Surrogate-model predictions

wurtzite GaN, interstitial Cr atom [0]
functional: estimated HSE06
migration barrier: 1.84 eV

zinc-blende SiGe (space group F-43m), Au_Si-Li_i complex, an ordered alloy
functional: ML-estimated HSE06
binding energy with the Fermi level at the conduction band's bottom: 0.96 eV

monoclinic ZrO2, As_Zr-Co_i complex
functional: ML-HSE06
association energy for As_Zr(+1) + Co_i(+2) → As_Zr–Co_i(+3): 0.15 eV

rutile GeO2 (space group P42/mnm), C_O-Ca_Ge pair
functional: ML-HSE06
remark: shallow levels aren't counted
-1/-2 level, VBM-referenced: 3.17 eV